Learned estimates of DFT results for known or invented materials (not calculations):

## CrNiAs6 (No. 123)
ML-DFT (r2SCAN) results
magnon bandwidth: 143 meV

## Sr2BeIrO6 (No. 225)
ML-r2SCAN shifted to the HSE06 gap results
onset of direct absorption at 10 per μm: 2.14 eV